Properties predicted by machine learning for real and hypothetical materials (not simulated directly)

Formula  Space group  Case  Functional  Ionization potential [eV]
CoSbF5  P21/c  (010) surface  ML-DFT (r2SCAN)  6.28
Sr3CaSb2S  Immm  (121) surface  ML-r²SCAN+rVV10  3.24
K2Pd(SCN)4  P21/c  (010) surface  ML-DFT (r2SCAN)  5.86
CdZnS2  P3m1  (0001) surface  ML-DFT (r2SCAN)  6.06
Zn6RuO8  Cmcm  (120) surface  ML-DFT (r2SCAN)  4.57
Li2SrVO4  Pmn21  (010) surface  ML-DFT (r2SCAN)  2.28
CdZnS4  P21/c  (001) surface  ML-DFT (r2SCAN)  5.41
KCsSiSe3  C2/m  (10-1) surface  ML-DFT (r2SCAN)  4.39
Co6Sn11Ge3O36  P3221  (10-12) surface  ML-r²SCAN+rVV10  6.39
LiLaO2  R-3m  (10-14) surface  ML-DFT (r2SCAN)  4.32
trisodium vanadate  Pmn21  (010) surface  ML-DFT (PBEsol)  5.04
Na2MgF4  Fd-3m  (310) surface  ML-DFT (r2SCAN)  7.36